Learned estimates of DFT results.

[ML-r2SCAN] MgAgZn4 intermetallic (I4/m), pair of Ag_Zn and Zn_Ag antisite defects, charge: 0: formation energy of a close antisite pair = -0.06 eV
[ML-r2SCAN+rVV10] zinc cadmium selenide ZnCdSe2 (P-4m2), pair of Cd_Zn and Zn_Cd antisite defects, charge: 0: formation energy of a close antisite pair = -0.04 eV
[ML-r2SCAN] Ir3Ge (Pmmn), Ir and Ge on each other's sites, charge: 0: formation energy of a close antisite pair = 0.94 eV
[ML-r2SCAN] Mn3GaC (Pm-3m), Mn and Ga on each other's sites, charge: 0: formation energy of a close antisite pair = 2.16 eV
[ML-r2SCAN] F2CaFe2 (P4/mbm), pair of F_Ca and Ca_F antisite defects, charge: 0: formation energy of a close antisite pair = 3.03 eV
[ML-r2SCAN+rVV10] sodium manganese neptunium selenide Na2MnNpSe4 (P2/m), pair of Np_Na and Na_Np antisite defects, charge: 0: formation energy of a close antisite pair = 0.68 eV
[ML-r2SCAN] Mn2Zr intermetallic (Fddd), pair of Zr_Mn and Mn_Zr antisite defects, charge: 0: formation energy of a close antisite pair = 1.26 eV
[ML-r2SCAN+rVV10] Bi2SSe2 (R-3m), pair of Bi_S and S_Bi antisite defects, charge: 0: formation energy of a close antisite pair = 2.95 eV
[ML-r2SCAN] zirconium sulfide Zr5S4 (I4/m), pair of S_Zr and Zr_S antisite defects, charge: 0: formation energy of a close antisite pair = 4.10 eV
[ML-r2SCAN] Zr6CoNi intermetallic (I4/mmm), pair of Co_Ni and Ni_Co antisite defects, charge: 0: formation energy of a close antisite pair = -0.07 eV
[ML-r2SCAN] Mn4FeGe (P-6m2), Fe and Ge on each other's sites, charge: 0: formation energy of a close antisite pair = 0.20 eV
[ML-r2SCAN] barium copper ruthenium oxide BaCu3Ru4O12 (Im-3), pair of Cu_Ru and Ru_Cu antisite defects, charge: 0: formation energy of a close antisite pair = 1.46 eV
[ML-r2SCAN] copper chromium titanium sulfide Cu2Cr3TiS8 (Pmna), pair of Cr_Ti and Ti_Cr antisite defects, charge: 0: formation energy of a close antisite pair = -0.08 eV
[ML-r2SCAN] In4Sn5 intermetallic (P2_1), pair of Sn_In and In_Sn antisite defects, charge: 0: formation energy of a close antisite pair = 0.01 eV
[ML-r2SCAN+rVV10] cubic InN, pair of In_N and N_In antisite defects, charge: 0: formation energy of a close antisite pair = 8.77 eV
[ML-r2SCAN] Ta3Rh (P42/n), Rh and Ta on each other's sites, charge: 0: formation energy of a close antisite pair = 1.59 eV
[ML-r2SCAN] CrIn2 intermetallic (P6_222), pair of Cr_In and In_Cr antisite defects, charge: 0: formation energy of a close antisite pair = 1.21 eV
[ML-r2SCAN] cobalt lutetium oxide Co3LuO6 (R-3), pair of Co_Lu and Lu_Co antisite defects, charge: 0: formation energy of a close antisite pair = 1.55 eV
[ML-r2SCAN+rVV10] magnesium palladium boride MgPd3B (P-3m1), pair of Pd_B and B_Pd antisite defects, charge: 0: formation energy of a close antisite pair = 2.42 eV
[ML-r2SCAN] AgAu4Sn intermetallic (C2/m), pair of Au_Sn and Sn_Au antisite defects, charge: 0: formation energy of a close antisite pair = 0.04 eV
[ML-r2SCAN+rVV10] Y8SbTe3Se3 (R-3m), pair of Sb_Te and Te_Sb antisite defects, charge: 0: formation energy of a close antisite pair = 0.03 eV
[ML-r2SCAN+rVV10] CoFeSe3 (P21/m), Fe and Co on each other's sites, charge: 0: formation energy of a close antisite pair = 0.29 eV
[ML-r2SCAN] YPdIn3 (I4mm), In and Pd on each other's sites, charge: 0: formation energy of a close antisite pair = 0.70 eV
[ML-r2SCAN] Mg2Ta8Ir9 intermetallic (I-4m2), pair of Ta_Mg and Mg_Ta antisite defects, charge: 0: formation energy of a close antisite pair = 0.02 eV
[ML-r2SCAN] indium boride In3B4 (Immm), pair of B_In and In_B antisite defects, charge: 0: formation energy of a close antisite pair = 3.18 eV
[ML-r2SCAN+rVV10] scandium silver antimonide Sc3Ag3Sb4 (I-43d), pair of Ag_Sc and Sc_Ag antisite defects, charge: 0: formation energy of a close antisite pair = 1.57 eV
[ML-r2SCAN+rVV10] Cd8Sn4Ge3SiP16 (I-4), Cd and Sn on each other's sites, charge: 0: formation energy of a close antisite pair = 0.71 eV
[ML-r2SCAN] titanium germanide TiGe (P2_13), pair of Ge_Ti and Ti_Ge antisite defects, charge: 0: formation energy of a close antisite pair = 2.84 eV
[ML-r2SCAN] Ba3Al2Ga4O12 (P4), Ba and Ga on each other's sites, charge: 0: formation energy of a close antisite pair = 3.67 eV
[ML-r2SCAN] scandium iron germanide Sc6FeGe2 (P-62m), pair of Ge_Fe and Fe_Ge antisite defects, charge: 0: formation energy of a close antisite pair = 0.67 eV
[ML-r2SCAN] SnGeSi2 (P-3), Si and Sn on each other's sites, charge: 0: formation energy of a close antisite pair = 0.04 eV
[ML-r2SCAN] TaVGe (Pnma), Ge and Ta on each other's sites, charge: 0: formation energy of a close antisite pair = 3.45 eV